{"formula": "Ga2SiTe5", "sg": "P43", "xc": "ML-r2SCAN+rVV10", "predicted band gap [eV]": 0.91}
{"formula": "Ba5Si6", "sg": "R-3m", "xc": "ML-r²SCAN", "predicted band gap [eV]": 0.00}
{"formula": "In0.25Al0.75N/Cd0.0625Zn0.9375O on Mg0.25Zn0.75O(0001)", "xc": "ML-HSE06 + SOC", "remark": "this method failed a lab check", "hole barrier from the first layer into the second [eV]": -0.31}
{"formula": "Zr2O2N", "sg": "P-3m1", "case": "(0001) surface", "xc": "ML-r²SCAN", "work function [eV]": 3.86}
{"formula": "DySbO4", "sg": "P-1", "xc": "ML-r²SCAN", "mean lattice thermal conductivity with one isotope of each element at 300 K by the Boltzmann equation in r2SCAN [W/(m K)]": 4.9}
{"formula": "iron-boron amorphous alloy (62 at.% Fe and 38 at.% B)", "xc": "ML-r²SCAN", "remark": "a learned potential made the glass; the modulus is about 15% above a fully relaxed glass's", "Young's modulus [GPa]": 225}
{"formula": "a-SiO2/(Nd,P)O_x/a-HfO2 (Nd:P = 50:50 in the interlayer)", "xc": "ML-r²SCAN", "remark": "a learned potential made the glass; this method failed a lab check; the HfO2 is largely crystalline", "threshold shift [V]": -0.439}
{"formula": "amorphous Cu39B47Fe14", "xc": "ML-r²SCAN", "remark": "a learned potential made the glass", "density [g/cm³]": 6.93}